Q: What does ML-r2SCAN+rVV10 give for amorphous Se69La17Ti10Al4 oxide (remark: a learned potential made the glass)?
A: The formation energy per atom (E$_{form}$) is -1.81 eV per atom.

Task: estimate the ML-r2SCAN+rVV10 with HSE06 band edges result for a Cu (001)/orthorhombic perovskite-type CaTiO$_3$ (100) stack.
Answer: n-SBH 0.18 eV